| Crystal | Symmetry | System | Theory | Remark | Result |
|---|---|---|---|---|---|
| potassium lead hexanitrocuprate(II) | Fmmm, No. 69 | - | ML-r2SCAN and HSE06 | - | static εr 10.8 |
| LaAg2BiO2S2 | P4mm, No. 99 | - | ML-HSE06 with spin-orbit coupling where it matters, over all directions | - | effective mass of electrons 0.276 m0 |
| TiCo4Ga11 | P2/m, No. 10 | - | ML-r²SCAN | - | heat of formation -0.22 eV atom⁻¹ |
| Y2SiN | P63/mmc, No. 194 | - | ML-r²SCAN | - | shear modulus μ 70 GPa |
| silver | I41/amd, No. 141 | single scandium impurity atom | ML-r²SCAN | - | heat of solution with respect to the pure elemental solute -0.50 eV |
| MgNb2O4 | Pbcm, No. 57 | (110) slab, from the bulk band edges | ML-r²SCAN | - | ionization potential 4.06 eV |
| NiPtBi4 | P2/m, No. 10 | (101) slab | ML-r2SCAN+rVV10 | - | surface formation energy 0.67 J/m2 |
| La7Po8 | Fm-3m | - | ML-r²SCAN | - | bulk modulus B0 43.8 GPa |
| amorphous hafnium aluminum strontium oxide (Hf0.5Al0.34Sr0.16O1.67) | - | - | ML-r²SCAN | a learned potential made the glass | ε(0) 14.3 |
| amorphous As75Al17La8 oxide | - | - | ML-r²SCAN | a learned potential made the glass | form. energy -2.20 eV atom⁻¹ |
| a-Ge-Se-Fe (30 at.% Se and 25 at.% Fe, balance Ge) | - | - | ML-r2SCAN+rVV10 | a learned potential made the glass | dens. 5.41 g/cm^3 |
| β-Al0.25In0.5Ga1.25O3/β-AlxIn1−xGaO3 (x = 0.75), coherently strained to (010)-oriented β-Al0.75In0.5Ga0.75O3 | - | - | an ML model of a dielectric-dependent hybrid with spin–orbit coupling | this method failed a lab check | valence band offset of β-Al0.25In0.5Ga1.25O3 with respect to β-Al0.75In0.25GaO3 0.08 eV |